Machine-learning estimates, not calculations

Formula, Space group, System, Functional, Remark, Result
silicon, -, nearest-neighbor pair of interstitial chromium and arsenic at a silicon site, ML-HSE06, -, Fermi-level-dependent binding energy at mid-gap -0.41 eV
monoclinic HfO2, -, "diffusing Ni interstitials, q = +3", ML-estimated HSE06, -, migration barrier 3.46 eV
Al, Fm-3m, "B hopping via vacancies, fcc, on Al's site, paired with a vacancy of Al", estimated r2SCAN, -, diffusion barrier 1.21 eV
fluorite CaF2, -, 1NN complex of P on the Ca sublattice with C at a site normally held by Ca, surrogate HSE06, shallow levels aren't counted, energy of the +1/-1 transition above the valence band top 5.9 eV